ML-DFT-r2SCAN gives the YIn–c-BN(001) interface an interface energy of 2.22 J/m².

ML-DFT-r2SCAN gives the ScB2–Ge(001) interface an interface energy of 1.23 J/m².

ML-DFT-r2SCAN gives the TaIr3–In2AsP(001) interface an interface energy of 1.17 J/m².

ML-DFT-r2SCAN predicts that the MgAg–GaP(110) interface has an interface energy of 0.57 J/m².

ML-DFT-r2SCAN predicts that the V3Sn–ZnS(110) interface has an interface energy of 0.70 J/m².

ML-DFT-r2SCAN gives the Hf5Ge3–O-terminated diamond(111) interface an interface energy of -5.85 J/m².

ML-DFT-r2SCAN gives NbAu2 on AlGaAs2(110) an interface energy of 1.12 J/m².

ML-DFT-r2SCAN predicts that the V3Sn–GaP(001) interface has an interface energy of 0.26 J/m².

ML-DFT-r2SCAN predicts that the RhPb–Ge(110) interface has an interface energy of 0.15 J/m².

ML-DFT-r2SCAN gives the TiN–InAlP2(110) interface an interface energy of 1.76 J/m².

ML-DFT-r2SCAN predicts that the Ta3Sn–3C-SiC(001) interface has an interface energy of 1.81 J/m².

ML-DFT-r2SCAN gives the ScSi–Ga2AsP(110) interface an interface energy of -0.21 J/m².